Estimates for ideal, clean interfaces

SrNbO₃(100) (Pnma) on Pd₄Se(100) (P4̄2₁c) was studied in ML-r2SCAN+rVV10, where its separation work equals 2.93 J m⁻². Within ML-r2SCAN+rVV10, YH₂(111) (Fm3̄m) on Ru₄Si₃(001) (Pnma) is found to have a separation work of 2.47 J m⁻². ZrRu(100) (Pm3̄m) on BaTe₂(112) (I4/mcm) was studied in ML-r2SCAN+rVV10 (remark: this method failed a lab check: work of separation), where its separation work equals 2.28 J m⁻². Within ML-r2SCAN+rVV10, NbFeSb(110) (F4̄3m) on WSe₂(0001) (P6₃/mmc) is found to have a separation work of 0.64 J m⁻².